Machine-learning estimates, not calculations

Task: estimate the surrogate r2SCAN+rVV10 result for ZrRh3 (100) with a Ta4AlC3 (0001) overlayer.
Answer: work of separation 5.92 J/m²

Task: estimate the surrogate r2SCAN+rVV10 result for Bi2Ir2O7 (110) with a Mo3Ga (110) overlayer.
Answer: work of separation 4.09 J/m²